Properties predicted by machine learning for known or invented materials (not first-principles results).

With ML-r²SCAN+rVV10, we obtain for GaSrRh2Si2 (gallium strontium rhodium silicide) (space group P4mm) an average elastic wave velocity v_m of 3.21 km s⁻¹.